Machine-learning estimates, not calculations

- rhombohedral RbHoSe$_{2}$(10$\bar{1}$4) with a cubic LuPd(111) overlayer: surrogate r2SCAN+rVV10 (remark: this method failed a lab check: work of separation) work of separation 1.1 J/m²